{"compound": "Mg2BeZnSi4P8", "space_group": "P-1", "system": "Mg vacancy", "method": "ML-DD-RSH-CAM", "remark": "further charges may be stable", "transition level above valence band (0/-1) [eV]": 0.65}
{"compound": "CaLaRu2Al2", "space_group": "Pmm2", "method": "ML-r2SCAN", "energy of formation [eV per atom]": -0.42}
{"compound": "PaIrSn", "space_group": "F-43m", "system": "(110) surface, from the bulk band edges", "method": "ML-r2SCAN", "ionization potential [eV]": 3.95}
{"compound": "W2MoO7", "space_group": "P21/c", "method": "ML-HSE06", "estimated band gap [eV]": 0.16}
{"compound": "SnZnO2", "space_group": "Pnma", "system": "interchange of one Sn atom and one Zn atom, charge: 0", "method": "ML-r2SCAN", "energy to exchange two nearby atoms [eV]": 1.56}
{"compound": "Ta6Co8Be15", "space_group": "Fm-3m", "method": "ML-r2SCAN", "plasma frequency [eV]": 2.18}
{"compound": "Hf(0001)/Ta-terminated Ta2N(10−11) interface", "method": "ML-r²SCAN+rVV10", "remark": "this method failed a lab check", "work of separation [J/m²]": 4.41}
{"compound": "(111) YIn3Te4S2O19 surface", "space_group": "Ia-3", "method": "ML-r2SCAN", "ionization potential [eV]": 6.80}
{"compound": "Ca2W3O10", "space_group": "C2/m", "method": "ML-HSE06", "electronic permittivity": 5.55}
{"compound": "In2Co2GeAs3", "space_group": "F-43m", "method": "ML-r2SCAN", "estimated band gap [eV]": 0.00}
{"compound": "NbMnFe2", "space_group": "F-43m", "method": "ML-r2SCAN", "estimated band gap [eV]": 0.00}
{"compound": "hexagonal NbSe2(0001)/rhombohedral Ca2PI(0001) junction", "method": "ML-r²SCAN+rVV10", "remark": "this method failed a lab check", "work of separation [J/m²]": 0.17}
{"compound": "a-MgSe (atomic ratio Mg:Se = 25:75)", "method": "ML-r²SCAN+rVV10", "remark": "a learned potential made the glass", "density [g/cm³]": 4.08}
{"compound": "Ce2Te3F2", "space_group": "R3m", "method": "ML-r2SCAN", "shear modulus [GPa]": 17.6}
{"compound": "Co4Ni7Ag", "space_group": "R3m", "method": "ML-r²SCAN, quasi-harmonic to first order", "mean linear thermal expansion at 300 K by r2SCAN [10⁻⁶/K]": 12.7}
{"compound": "W8Pt", "space_group": "I4/mmm", "method": "ML-r2SCAN", "plasma frequency [eV]": 4.72}
{"compound": "a-Si0.451C0.239N0.31:H (29 at.% H, 2.561 g/cc)", "method": "ML-r2SCAN", "remark": "a learned potential made the glass", "static dielectric constant": 7.7}
{"compound": "ordered Ge0.75Si0.25", "space_group": "P-4m2", "system": "P atom occupying a Si lattice site", "method": "an ML model of the study of a defect (r²SCAN, against HSE06's band edges)", "remark": "further charges may be stable", "defect's formation energy in mid-gap, under the growth that favours it [eV]": 0.59}
{"compound": "junction between β-Al0.5In0.5GaO3 and β-Al0.75In0.25GaO3 on a (−201) β-Al1.25Ga0.75O3 substrate", "method": "an ML model of a dielectric-dependent hybrid + spin-orbit coupling", "remark": "this method failed a lab check", "electron barrier from the first layer into the second [eV]": 0.52}
{"compound": "Ge5B", "space_group": "C2/m", "system": "(100) surface", "method": "ML-r2SCAN", "surface energy [J/m²]": 1.04}
{"compound": "Na4Gd3ScMo2W6O32", "space_group": "Pccm", "method": "ML-r²SCAN+rVV10, averaged at 300 K", "mean hole mass [mₑ]": 9.9}
{"compound": "K3Zn8Cd4Sb3As6", "space_group": "P21", "method": "ML-r²SCAN+rVV10", "hole mass [m_e]": 0.40}
{"compound": "film of oP10-CrB4(001) on cubic C(111), lattice match 2", "method": "ML-r²SCAN+rVV10 with HSE06 band edges", "remark": "this method failed a lab check", "electron barrier [eV]": 4.37}
{"compound": "(118) SrPt2Al9 surface", "space_group": "I41/amd", "method": "ML-r2SCAN", "surface energy [J/m²]": 1.00}
{"compound": "K3Mo2O7Br", "space_group": "P63/mmc", "method": "ML-r2SCAN", "electronic permittivity": 2.77}
{"compound": "YMg2Ag3", "space_group": "P4/mmm", "method": "ML-r2SCAN", "shear modulus [GPa]": 25.7}
{"compound": "junction between Sr0.5Pb0.5SnO3 and PbHf0.25Ge0.75O3 on a (001) KTaO3 substrate", "method": "an ML model of a dielectric-dependent hybrid + spin-orbit coupling", "remark": "this method failed a lab check", "electron barrier from the first layer into the second [eV]": -0.22}
{"compound": "a-SiCaON (32.2 at.% Si, 6.1 at.% Ca, 43.8 at.% O and 17.9 at.% N)", "method": "ML-r²SCAN+rVV10", "remark": "a learned potential made the glass", "Young's modulus [GPa]": 104}
{"compound": "a-La–Se (8 at.% La and 92 at.% Se)", "method": "ML-r²SCAN+rVV10", "remark": "a learned potential made the glass", "Young's modulus [GPa]": 14.4}
{"compound": "film of hexagonal Ta2AlC(0001) on orthorhombic TlF(100)", "method": "ML-r²SCAN+rVV10 with HSE06 band edges", "remark": "this method failed a lab check", "electron barrier [eV]": 0.96}
{"compound": "HfTaSe4", "space_group": "C2/m", "method": "ML-r²SCAN+rVV10", "plasma frequency [eV]": 3.64}
{"compound": "tetragonal Mo5Si3(110)/cubic LaPd3(111) junction", "method": "ML-r²SCAN+rVV10", "remark": "this method failed a lab check", "work of separation [J/m²]": 3.20}